Output of a DFT surrogate for real and hypothetical materials:

Calculations on Cu4Bi3SbTe2Se6 (Pmn21) with ML-r2SCAN+rVV10 and r2SCAN yield an electron polaron mass of 0.35 m_e.